In place of calculations or measurements, all entries below give a machine-learned model's estimate of what the named method would yield. Some random noise has been added.

The estimated HSE06 prediction for the binding energy (positive if they attract) (between neutral defects) of Bi on Si's site next to In on Si's site in diamond cubic Si (Fd-3m) is 1.8 eV.
Q: What is the estimated HSE06 attachment energy (one extra neutral interstitial joining a neutral cluster, positive if bound) for the defect in diamond cubic elemental silicon (Fd-3m) made by adding an interstitial Ru atom to a monovacancy with one Zn substituted in its first shell? A: about 3.68 eV.
The predicted vacancy-dopant cluster binding energy (amount by which the neutral cluster lies below all its isolated neutral parts) for a complex of one vacancy and one S and three In on adjoining lattice sites in α-Ge, using estimated HSE06, is 4.9 eV.
Estimated HSE06 puts the E_b (neutral pair from neutral constituents, positive if bound) for a complex of a substitutional indium dopant and a vanadium interstitial in silicon-I at 1.4 eV.
Method: estimated HSE06; property: Eb (neutral defects, positive = bound); structure: Co substituting for Ge neighboring an interstitial Al atom (Co_Ge–Al_i) in zinc-blende SiGe (#216, ordered alloy); value: about 2.4 eV.
Checked the estimated HSE06 binding energy (positive if they attract) (between neutral defects) for the Al-Te pair (Al_Ge–Te_Ge) in α-Ge and got 2.11 eV.
Modelling a copper–rhenium defect pair (CuGe–ReGe) in α-germanium with estimated HSE06, one finds that the pairing energy (energy released on pairing) for neutral defects is 0.3 eV.
Within estimated HSE06, the interstitial binding energy (relative to the existing neutral cluster and a distant neutral interstitial, positive if bound) for silicon (Si) containing an interstitial Zr atom attached to the Bi2V complex comes to about 2.0 eV.
Evaluating the interstitial trapping energy for one Ni atom in an interstitial position attached to a complex of one vacancy and four Ga on adjoining lattice sites in diamond-cubic Ge (Fd-3m) (remark: all defects neutral) with estimated HSE06 gives 2.3 eV.
The estimated HSE06 interstitial trapping energy (energy before capture minus energy after, neutral charge states throughout) for an extra Na atom between lattice sites attached to the SV cluster in diamond cubic silicon is about 2.9 eV.
Result for the dopant-decorated vacancy SnSe3V in diamond-cubic germanium (Fd-3m, No. 227), estimated HSE06 level, total binding energy (fully separated minus clustered, neutral charge states throughout): 6.8 eV.
We consider α-Ge containing the Ta_i defect attached to a dopant-vacancy complex of composition Sn4V (remark: all defects neutral), for which the estimated HSE06 stepwise interstitial binding energy is 1.8 eV.
Entry for interstitial chromium paired with interstitial chromium in diamond cubic Si (Fd-3m, No. 227): estimated HSE06 binding energy (positive if they attract) (between neutral defects) = 0.8 eV.
The short answer is that the estimated HSE06 binding energy of the complex (neutral defects, isolated defects minus complex) for an Ag–Be defect pair (AgGe–BeGe) in diamond-cubic germanium is 0.7 eV.
Within estimated HSE06, the binding energy E_b (neutral defects, positive means attraction) for the (Fe_Ge + O_i) complex in zincblende SiGe (an ordered alloy) comes to 0.1 eV.
Estimated HSE06 | a defect pair of substitutional Sr and the Co interstitial in Ge | binding energy (energy released on pairing) for neutral pair from neutral constituents | about 2.0 eV
Estimated HSE06 pair binding energy for neutral pair from neutral constituents (energy released on pairing) for a substitutional Be impurity neighboring a substitutional Pd impurity (Be$_{Ge}$–Pd$_{Ge}$) in Ge: about 0.4 eV.
